Estimated by a model fitted to DFT

An I atom occupying an O site next to Ti replacing a Hf atom in monoclinic HfO2 was studied in ML-estimated HSE06, where its binding energy (positive if they attract) (I_O(+1) + Ti_Hf(-1) → I_O–Ti_Hf(0)) equals 1.19 eV.